Estimates from a network trained on simulations for known or invented materials (not first-principles results):

With ML-r2SCAN, we obtain for Bi2Zn2Lu4O11 (Imm2) (remark: without LO-TO splitting) a highest optical phonon frequency at Γ of 646 cm^-1.
With ML-r2SCAN+rVV10, we obtain for UY2Cs2S6 (C2/m) a hole mass of 21 m₀.